Estimates, from a fitted model

compound | ML-estimated stiffness coefficient C11 [GPa]
Ti₀.₅₃V₀.₄₇ is 150
Gd₅N₃ is 180
K₃Yb₂Ho₃O₉ is 200
Ti₀.₈₁V₀.₁₉ is 140
P4/mmm ZnCdGe₂ is 100
CaH4N2 is 59
AlIn₄As₅ is 90
I-4 BAsS4 is 50
Co₀.₄Ni₀.₆ is 310
Dy₂Zr₂O₇ is 310
PbMg0.29Nb0.71O3 is 150
O₈Te₂Ti is 210
Fe₀.₈₇Ni₀.₁₃ is 200
Na₂PtBr₆ (sodium hexabromoplatinate) is 23
AgSn₃ is 78
In0.96Ge0.04 is 52
Mo₃Ga₇ is 240
F2 is 6.3
Fe3Ru4Pt6 is 360
Li₅AlHgS₅ is 65
SrBi2 is 69
LuGaO₃ is 270
Rb₄Sn₂Ag₇ is 48
Rb₀.₉₅Cs₀.₀₅ is 3.5